Surrogate-model predictions for real and hypothetical materials (not simulated directly):

When the (101) surface of Fe2O2(TeO3) in No. 2 (from the bulk band edges) is calculated with ML-r²SCAN, the ionization potential (IP) is 5.78 eV.
When Al in the Au matrix (T = 600 K) is calculated with ML-r²SCAN, the grain boundary segregation free energy is -0.29 eV.
We ran ML-r2SCAN+rVV10 on a-Al0.46Ca0.38Si0.16O0.556N0.556 (remark: a learned potential made the glass) and found that its mass density ρ_m is 2.97 g/cm3.
When the Zn0.875Mg0.125Se0.25Te0.75/InP interface (substrate: Al0.125Ga0.875As(001)) is calculated with ML-HSE06 + SOC (remark: this method failed a lab check), the CBO (InP − Zn0.875Mg0.125Se0.25Te0.75) is -0.70 eV.
We ran ML-r2SCAN with HSE06's shift on a-(Bi2O3)0.457(Ta2O5)0.267(ZrO2)0.276 (remark: a learned potential made the glass; this method failed a lab check) and found that its predicted Tauc gap energy E_T is 3.80 eV.
We ran an ML model of a dielectric-dependent hybrid + SOC on the PbTiO3/LaSc0.5Al0.5O3 interface (substrate: CaHf0.25Sn0.75O3(001)) (remark: this method failed a lab check) and found that its VBO (PbTiO3 − LaAl0.5Sc0.5O3) is 1.20 eV.
We ran ML-r2SCAN+rVV10 with HSE06 band edges on the interface between CuAu(101) and Bi2O3(−101) and found that its Schottky barrier to the conduction band is 1.65 eV.
When YGaF in No. 99 is calculated with ML-vdW-DF-cx, the predicted band-gap energy is 0.00 eV.
We ran ML-r²SCAN on amorphous SiO2/HfO2 with an oxide layer of 75% Ag and 25% Rb (remark: a learned potential made the glass; this method failed a lab check; the HfO2 is largely crystalline) and found that its V_th shift is -1.287 V.
When the NbS2/monolayer MoTe2 contact is calculated with ML-r2SCAN+rVV10 with HSE06 band edges (remark: this method failed a lab check), the Schottky barrier to the conduction band is 1.41 eV.
We ran ML-r²SCAN on NbO2F (niobium dioxyfluoride) in No. 25 (300 K) and found that its isotopically pure lattice thermal conductivity is 5.7 W/m·K.
We ran ML-r2SCAN+rVV10 on Y2ZnSe in No. 63 and found that its plasma frequency ω_p is 3.12 eV.
When C30H41KO6Si in No. 160 (300 K) is calculated with ML-r2SCAN+rVV10, the isotopically pure lattice thermal conductivity is 1.19 W/m·K.
When C13H16N4Se2 in P-1 is calculated with ML-r2SCAN+rVV10, the effective mass of electrons is 4.6 m_e.
We ran ML-r²SCAN on paired N-on-Zr and Zr-on-N antisites in Zr3NC2 in No. 194 (charge: 0) and found that its site-exchange energy for two neighboring atoms is 12.63 eV.
When a-(Ga2O3)0.342(ZnO)0.362(MgO)0.295 is calculated with ML-r2SCAN+rVV10 (remark: a learned potential made the glass), the elastic modulus is 105 GPa.
When the (121) surface of Lu2Mo5N12 in No. 25 (from the bulk band edges) is calculated with ML-HSE06, the ionization potential (IP) is 6.04 eV.
We ran ML-r²SCAN on amorphous Ga88B12 oxynitride with 76% N (remark: a learned potential made the glass) and found that its DC dielectric constant is 12.0.
We ran ML-r²SCAN on a neutral La vacancy (V_La) in La2YMg9 in No. 166 (La-rich limit) and found that its formation energy is 2.09 eV.
We ran an ML model of a dielectric-dependent hybrid + SOC on the β-In0.5Al0.5GaO3/β-Ga1.75Al0.25O3 interface (substrate: β-Al0.75In0.5Ga0.75O3(−201)) (remark: this method failed a lab check) and found that its CBO (β-Al0.25Ga1.75O3 − β-Al0.5In0.5GaO3) is -0.08 eV.
We ran ML-r²SCAN on Li2Ca3N6 in No. 193 and found that its predicted band-gap energy is 0.00 eV.
When Y2Hf3Mn2Se6O29 in No. 2 is calculated with ML-HSE06, the predicted band-gap energy is 3.84 eV.
We ran ML-HSE06 on the (101) surface of SrCaGe in No. 129 (from the bulk band edges) and found that its ionization potential (IP) is 2.75 eV.
We ran ML-r²SCAN on the (100) surface of Ge3ZrPt12 in Im-3m and found that its electron work function is 4.92 eV.